These calculated values have been blurred a little, so none is exact.

Going by approximate DFT-r2SCAN, the solute–vacancy binding energy E_b (E_b > 0 for attraction) for vacancy-assisted diffusion of substitutional Cu on Au sites in fcc gold should be -0.03 eV.
The entry for Mg on Zr's site next to N on O's site in monoclinic ZrO2 (P21/c) (remark: the host may rearrange around N_O(+3)) records the approximate DFT-HSE06 binding energy for (Mg_Zr–N_O)^3+ from Mg_Zr^0 + N_O^3+ (isolated defects minus complex) as 3.29 eV.
The entry for a nearest-neighbor Si_Y–V_O pair in cubic yttria (Ia-3, #206) records the approximate DFT-HSE06 trap level E_t − E_v (+/-) as about 4.28 eV.
We consider a nearest-neighbor N_O–N_O pair in α-quartz silica (remark: the host may rearrange around N_O–N_O(0); N_O–N_O(0) may not be converged), for which the approximate DFT-HSE06 binding energy for neutral pair from neutral constituents (isolated defects minus complex) is about 0.44 eV.
Question: For F on O's site next to Na on Zn's site in wurtzite ZnO (P63mc) (remark: a level of Na_Zn may be missing), what is the binding energy for Fermi energy at the conduction band edge (isolated defects minus complex) in approximate DFT-HSE06? Answer: 0.94 eV.
The approximate DFT-HSE06 number for the binding energy for neutral pair from neutral constituents (isolated defects minus complex) of a nearest-neighbor P_Te–V_Zn pair in zinc blende ZnTe (remark: P_Te–v_Zn can rearrange into a lower defect) is 0.35 eV.
Approximate DFT-HSE06 energy with respect to the main interfacial site when replacing Ge in the germanium interior for substitutional Sb on Ge or Si sites at the Ge/Si(110) interface (1.59×10¹⁴ cm⁻²): -0.02 eV.
Our approximate DFT-r2SCAN estimate of the migration barrier within the (0 0 1) plane for Si interstitial migration in hexagonal lanthana (neutral charge state) is 1.35 eV.
